Output of a DFT surrogate.

Calculations on a (01-18)-oriented surface of ZrTa<sub>2</sub>Sn<sub>2</sub> (R-3m) with ML-DFT-PBEsol yield a specific surface energy of 1.58 J m-2.